Surrogate-model predictions

{"formula": "2H-aluminum nitride", "case": "indium–aluminum defect pair (In_Al–Al_i)", "xc": "ML-estimated HSE06 hybrid DFT", "binding energy Eb (neutral defects, positive = bound) [eV]": 0.43}
{"formula": "hafnium oxide (HfO2)", "sg": "Pca21, no. 29", "case": "nitrogen–beryllium defect pair (N_O–Be_i)", "xc": "ML-HSE06 hybrid DFT", "remark": "shallow levels aren't counted", "transition level (-1/-3) above Ev [eV]": 5.68}
{"formula": "HZO (HfZrO4)", "sg": "Pc, no. 7", "case": "phosphorus–selenium defect pair (P_Zr–Se_O), chemically ordered alloy", "xc": "ML-estimated HSE06 hybrid DFT", "binding energy Eb (P_Zr⁺¹ + Se_O⁺⁴ ⇌ (P_Zr–Se_O)⁺⁵, positive = bound) [eV]": 1.57}
{"formula": "C", "sg": "Fd-3m", "case": "Pd on C's site next to Zr on C's site", "xc": "surrogate HSE06 hybrid DFT", "remark": "shallow levels aren't counted", "donor level (+1/0) below Ec [eV]": 3.74}
{"formula": "4H-silicon carbide", "case": "aluminum–titanium defect pair (Al_C–Ti_Si)", "xc": "surrogate HSE06 hybrid DFT", "remark": "shallow levels aren't counted", "acceptor level (0/-1) above Ev [eV]": 1.6}
{"formula": "corundum alumina", "sg": "R-3c, no. 167", "case": "strontium interstitial migration, charge state +2", "xc": "ML-r2SCAN meta-GGA", "migration barrier [eV]": 3.02}
{"formula": "alpha-gallium nitride", "case": "manganese–niobium defect pair (Mn_Ga–Nb_Ga)", "xc": "ML-HSE06 hybrid DFT", "binding energy Eb (Mn_Ga⁰ + Nb_Ga⁺² ⇌ (Mn_Ga–Nb_Ga)⁺², positive = bound) [eV]": 0.34}
{"formula": "diamond cubic silicon", "sg": "Fd-3m, no. 227", "case": "silver–aluminum defect pair (Ag_Si–Al_Si)", "xc": "ML-estimated HSE06 hybrid DFT", "binding energy Eb (Ag_Si⁺¹ + Al_Si⁻¹ ⇌ (Ag_Si–Al_Si)⁰, positive = bound) [eV]": 1.21}
{"formula": "zinc blende ZnS", "sg": "F-43m, no. 216", "case": "yttrium interstitial migration, charge state +3", "xc": "ML-predicted r2SCAN meta-GGA", "migration barrier [eV]": 1.41}
{"formula": "IGZO (InGaZnO4)", "sg": "P2/m, no. 10", "case": "lanthanum–manganese defect pair (La_Ga–Mn_i), chemically ordered alloy", "xc": "estimated HSE06 hybrid DFT", "remark": "shallow levels aren't counted", "triple donor level (+3/+2) below Ec [eV]": 1.93}
{"formula": "wurtzite zinc oxide", "sg": "P63mc, no. 186", "case": "lithium–oxygen defect pair (Li_i–O_i)", "xc": "surrogate HSE06 hybrid DFT", "binding energy Eb (neutral defects, positive = bound) [eV]": 0.26}
{"formula": "α-quartz germanium dioxide", "case": "silver–silicon defect pair (Ag_Ge–Si_Ge)", "xc": "estimated HSE06 hybrid DFT", "binding energy Eb (Ag_Ge⁰ + Si_Ge⁰ ⇌ (Ag_Ge–Si_Ge)⁰, positive = bound) [eV]": 0.49}
{"formula": "boron nitride (BN)", "sg": "F-43m, no. 216", "case": "vacancy–nickel defect pair (V_N–Ni_i)", "xc": "ML-estimated HSE06 hybrid DFT", "remark": "shallow levels aren't counted", "acceptor level (0/-1) above Ev [eV]": 4.5}